Learned estimates of DFT results for real and hypothetical materials:

* Au₂MgSiSe₄ (Pmn2₁), antisite gold on the magnesium sublattice, at the chemical potential limit most favorable to the defect: ML-r²SCAN with HSE06 band edges (remark: further charges may be stable) E_form (E_F at midgap) 0.04 eV